Estimates, from a fitted model

Columns: ML-estimated Debye temperature Θ_D [K]; ML-estimated highest Raman-active frequency [cm⁻¹]; ML-estimated elastic modulus E [GPa]
LaFeAs<sub>0.95</sub>Mn<sub>0.05</sub>O<sub>0.85</sub> (P4/nmm, No. 129), 306 450 110
Pd<sub>26</sub>Eu<sub>9</sub>Sb<sub>12</sub> (P-6m2, No. 187), 174 193 73
Pt<sub>2</sub>In<sub>7</sub>Lu, 196 186 92
Sc<sub>6</sub>O<sub>2</sub>S, 469 445 153
CaGe<sub>2</sub>B<sub>2</sub>O<sub>8</sub>, 563 1123 146
Ce<sub>0.9</sub>La<sub>0.1</sub>Mo<sub>2</sub>Si<sub>2</sub>C, 413 601 243
Fe<sub>2</sub>KSb<sub>2</sub>, 190 254 42.0
Pb<sub>2</sub>Rh<sub>2</sub>Gd, 175 212 88
P<sub>1.98</sub>As<sub>0.02</sub>O<sub>5</sub>, 476 1396 73
P<sub>2</sub>PdPt, 282 449 150
GeLaPt<sub>3</sub>, 229 239 141
AlB<sub>5</sub>H<sub>11</sub>C<sub>3</sub>, 386 3150 22.7
TiNbVI, 260 324 103
ZnSb<sub>2</sub>Ge, 259 237 72
CsPdSO<sub>4</sub>F (P-1, No. 2), 195 1206 26.1
MgAg<sub>6</sub>Sn<sub>6</sub>, 197 197 63